Estimates, from a fitted model

compound | ML-estimated formation enthalpy [eV/atom]
KCaN: -0.49
Mo3Cl4O7: -1.62
Co₀.₉₃Zn₀.₀₇O: -1.31
ScMo₂: -0.06
NaY3HoF13: -4.27
Bi₀.₁₈Y₀.₈₂VO₄: -2.95
Pd₂Pb: -0.32
Eu₀.₄Ho₀.₆TaO₄ [Pbca]: -3.52
SbAu: -0.05
FKO₄SeSn: -1.80
Mg₂Ni₁₁: -0.12
DyCdSnAs3: -0.58
OSb₂: -0.70
Zr₃Ga: -0.41
SrGe₂Se₅: -0.82
LaBr11: -0.82
LaAl₅NiO₁₀: -3.25
La₂BiI₃Br₆: -1.57
IrMnO2: -1.36
InCl₃ [Pnma]: -1.40
Ba₂S: -1.63
SrY(CS3)2: -1.11
SrF2H12O6: -1.48
Sr₃Ga₃N₅: -0.79
Y₅Rh₂ [C2/c]: -0.59
Fe₁.₉₈Cu₀.₀₂O₃: -1.70
Sr₅Hf₃F₂₂: -4.17
BaIn2PtO5: -1.89
Rb₂TiSn₂Br₁₀: -1.30
Ce₃Sn₁₁: -0.52
Cs2AgSmCl6: -2.18
Ag₀.₇Ge₀.₃: 0.06